Machine-learning estimates, not calculations

Task: estimate the surrogate HSE06 result for the Mo–Nb complex (Mo_Ga–Nb_Ga) in beta-gallium(III) oxide in C2/m.
Answer: association energy (energy cost of separating the pair) for Fermi level in the middle of the gap -0.58 eV

Q: What does surrogate HSE06 give for the H–Na complex (Hᵢ–Naᵢ) in alpha-quartz silicon dioxide in P3₂21?
A: The association energy (energy cost of separating the pair) for Fermi level in the middle of the gap is -0.71 eV.

Task: estimate the ML-estimated HSE06 result for In on C's site next to N on C's site in 3C-SiC in F-43m.
Answer: association energy (energy cost of separating the pair) for neutral pair from neutral constituents 1.66 eV

Task: estimate the ML-HSE06 result for Lu on Hf's site next to interstitial Mn in HfO2 in Pca21.
Answer: association energy (energy cost of separating the pair) for (Lu_Hf–Mnᵢ)⁻⁴ formed from Lu_Hf⁻¹ + Mnᵢ⁻³ -0.12 eV

Q: What does ML-estimated HSE06 give for Ag on Zr's site next to Si on Hf's site in HfZrO4 in Pc (an ordered alloy)?
A: The association energy (energy cost of separating the pair) for (Ag_Zr–Si_Hf)⁻² formed from Ag_Zr⁻² + Si_Hf⁰ is 0.8 eV.

Task: estimate the estimated HSE06 result for the Sn–Co complex (Sn_B–Coᵢ) in boron nitride in F4̄3m.
Answer: association energy (energy cost of separating the pair) for (Sn_B–Coᵢ)⁰ formed from Sn_B⁺¹ + Coᵢ⁻¹ 2.31 eV

Task: estimate the ML-HSE06 result for the Mn–Ti complex (Mn_Al–Ti_Al) in corundum (aluminum oxide).
Answer: association energy (energy cost of separating the pair) for (Mn_Al–Ti_Al)⁻¹ formed from Mn_Al⁻¹ + Ti_Al⁰ 0.32 eV

Q: What does estimated HSE06 give for the As–F complex (As_Ga–F_As) in zincblende gallium(III) arsenide?
A: The association energy (energy cost of separating the pair) for (As_Ga–F_As)⁰ formed from As_Ga⁰ + F_As⁰ is 2.06 eV.

Task: estimate the estimated HSE06 result for Cu on Ga's site next to Si on Ga's site in wurtzite GaN in P63mc.
Answer: association energy (energy cost of separating the pair) for (Cu_Ga–Si_Ga)⁺¹ formed from Cu_Ga⁰ + Si_Ga⁺¹ 0.21 eV

Q: What does surrogate HSE06 give for the Sn–Ti complex (Sn_Zn–Ti_In) in IGZO in P2/m (ordered alloy phase)?
A: The association energy (energy cost of separating the pair) for (Sn_Zn–Ti_In)⁺¹ formed from Sn_Zn⁺¹ + Ti_In⁺¹ + e⁻ is -0.19 eV.

Task: estimate the ML-estimated HSE06 result for the Ge–La complex (Ge_Al–La_Al) in wurtzite aluminum nitride.
Answer: association energy (energy cost of separating the pair) for (Ge_Al–La_Al)⁻¹ formed from Ge_Al⁻¹ + La_Al⁰ 0.45 eV

Task: estimate the ML-predicted HSE06 result for the P–Li complex (P_Si–Liᵢ) in c-silicon.
Answer: association energy (energy cost of separating the pair) for (P_Si–Liᵢ)⁺² formed from P_Si⁺¹ + Liᵢ⁺¹ -0.55 eV

Q: What does ML-estimated HSE06 give for the Zn–Be complex (Zn_Si–Beᵢ) in β-silicon nitride?
A: The association energy (energy cost of separating the pair) for neutral pair from neutral constituents is 8.07 eV.

Task: estimate the ML-predicted HSE06 result for Sr on Al's site next to Te on As's site in zinc-blende AlAs in F-43m.
Answer: association energy (energy cost of separating the pair) for (Sr_Al–Te_As)⁺¹ formed from Sr_Al⁰ + Te_As⁺¹ 0.26 eV

Task: estimate the estimated HSE06 result for the Mn–Sc complex (Mn_Zr–Sc_Zr) in monoclinic zirconium dioxide.
Answer: association energy (energy cost of separating the pair) for Fermi level at the host's own trapped hole's level 0.1 eV

Q: What does ML-predicted HSE06 give for the Ge–Nb complex (Ge_Sc–Nb_Sc) in cubic scandia?
A: The association energy (energy cost of separating the pair) for (Ge_Sc–Nb_Sc)⁰ formed from Ge_Sc⁻¹ + Nb_Sc⁺¹ is 0.62 eV.